Machine-learning estimates, not calculations

Calculations on one N atom in an interstitial position immediately neighbouring Cu occupying one Hf site in monoclinic HfO2 with ML-estimated HSE06 (remark: shallow levels aren't counted) yield a -2/-3 level, VBM-referenced of 3.56 eV.
With estimated HSE06, we obtain for Lu in place of one Si atom beside Be on the Si site in α-quartz SiO2 a reaction energy gain for Be_Si(-2) + Lu_Si(-1) → Be_Si–Lu_Si(-3) of -1.66 eV.
Calculations on Sc on Mo's site next to W on Mo's site in 2H-MoS2 (space group P63/mmc) with ML-predicted HSE06 yield a binding energy for Sc_Mo(-2) + W_Mo(0) → Sc_Mo–W_Mo(-2) of -0.07 eV.
With surrogate HSE06, we obtain for one Cl atom in place of a host O atom paired with substitutional Si on the O site at nearest-neighbour distance in theta-Al2O3 (space group C2/m) (remark: shallow levels aren't counted) a ε(+3/+1) referenced to the valence band edge of 2.12 eV.
With estimated HSE06, we obtain for B on Si's site next to interstitial vanadium (V, which isn't a vacancy) in diamond cubic Si (space group Fd-3m) a binding energy for (B$_\text{Si}$-vanadium$_\text{i}$)$^{+}$ from B$_\text{Si}^{-}$ + vanadium$_\text{i}^{2+}$ (isolated defects minus complex) of 0.96 eV.
Calculations on an extra, interstitial H atom paired with a Li interstitial in monoclinic Ga2O3 with ML-estimated HSE06 yield an equilibrium binding energy at mid-gap of -0.23 eV.
With estimated HSE06, we obtain for an In_Hf substitution next to a Na atom at an interstitial site in HfSiO4 (space group I41/amd) (remark: shallow levels aren't counted) a thermodynamic +1/0 level above the valence band of 0.11 eV.
Calculations on W on Ga's site next to interstitial K in zinc-blende GaAs with ML-estimated HSE06 yield an energy lowering upon pairing, W_Ga(+2) + K_i(+1) → W_Ga–K_i(+3) of -0.48 eV.